Machine-learning estimates, not calculations

cobalt(0001) bonded to Si-terminated W5Si3-structured pentamolybdenum trisilicide (110) / estimated r²SCAN+rVV10 (remark: this method has passed no lab check, and failed one on pairs that react) / work of interfacial separation per unit area: 4.25 J m-2
Al3Sc(111) bonded to Zr-terminated 211 MAX-structured zirconium tin carbide (0001) / estimated r²SCAN+rVV10 (remark: this method has passed no lab check, and failed one on pairs that react) / work of interfacial separation per unit area: 3.26 J m-2
I41/amd Sn(110) on Pn-3m SiC2N4(111) / estimated r²SCAN+rVV10 (remark: this method failed a lab check: work of separation) / interface separation energy: 0.75 J m-2
hafnium dodecaboride (100) (Fm-3m)/Ir3Si(001) (I4/mcm) interface / estimated r²SCAN+rVV10 / interface separation energy: 5.52 J m-2
Cmcm ZrSi2(021) on P6/mmm NbAu2(11-20) / estimated r²SCAN+rVV10 / interface separation energy: 3.23 J m-2
distrontium silicide (100) (Pnma)/zinc silicon nitride (010) (Pna21) interface / estimated r²SCAN+rVV10 / interface separation energy: 1.73 J m-2
BaNb4O6(001) (P4/mmm)/molybdenum ditelluride (0001) (P63/mmc) interface / estimated r²SCAN+rVV10 (remark: this method failed a lab check: work of separation) / interface separation energy: 0.68 J m-2
yttrium disilicide (11-20) (P6/mmm)/hafnium disilicide (021) (Cmcm) interface / estimated r²SCAN+rVV10 / interface separation energy: 1.76 J m-2
P6/mmm ThNi2(10-10) on I4/mmm VNi3(101) / estimated r²SCAN+rVV10 / interface separation energy: 5.2 J m-2
Fd-3m YPt2(110) on F-43m SiC(110) / estimated r²SCAN+rVV10 (remark: this method failed a lab check: work of separation) / interface separation energy: 3.42 J m-2
iron(II,III) oxide (111) (Fd-3m)/chromium monoboride (021) (Cmcm) interface / estimated r²SCAN+rVV10 / interface separation energy: 4.36 J m-2
bismuth stannate (110) (Fd-3m)/tellurium(10-10) (P3121) interface / estimated r²SCAN+rVV10 / interface separation energy: 0.25 J m-2
P-3m1 Ta2C(0001) on Fd-3m LaRh2(111) / estimated r²SCAN+rVV10 / interface separation energy: 3.5 J m-2
P63/mcm Ta5N6(0001) on Pm-3m Sc3InN(100) / estimated r²SCAN+rVV10 / interface separation energy: 2.19 J m-2
copper gallium sulfide (110) (I-42d)/indium phosphide (110) (F-43m) interface / estimated r²SCAN+rVV10 / interface separation energy: 0.54 J m-2
Ta5B6(010) (Cmmm)/vanadium nitride (100) (Fm-3m) interface / estimated r²SCAN+rVV10 / interface separation energy: 2.56 J m-2
barium tungstate (001) (I41/a)/bismuth indate (100) (Pna21) interface / estimated r²SCAN+rVV10 / interface separation energy: 0.87 J m-2
Mo3Ge(110) (Pm-3n)/barium zinc fluoride (010) (Cmc21) interface / estimated r²SCAN+rVV10 (remark: this method failed a lab check: work of separation) / interface separation energy: 1.12 J m-2
magnesium chloride (0001) (P-3m1)/CdZnTe2(100) (P-4m2) [zincblende (110)] interface / estimated r²SCAN+rVV10 / interface separation energy: 0.16 J m-2
potassium azide (112) (I4/mcm)/beryllium oxide (10-10) (P63mc) interface / estimated r²SCAN+rVV10 / interface separation energy: 0.67 J m-2
ThRh3(100) (Pm-3m)/titanium cobalt antimonide (110) (F-43m) interface / estimated r²SCAN+rVV10 (remark: this method failed a lab check: work of separation) / interface separation energy: 4.1 J m-2
I4/mmm Ba4As2O(001) on I-42d SiO2(100) / estimated r²SCAN+rVV10 / interface separation energy: 1.24 J m-2
I41/amd Sn(110) on I4/mcm RbN3(112) / estimated r²SCAN+rVV10 (remark: this method failed a lab check: work of separation) / interface separation energy: 0.25 J m-2
dimolybdenum boride (001) (I4/mcm)/LaMg(110) (Pm-3m) interface / estimated r²SCAN+rVV10 / interface separation energy: 2.98 J m-2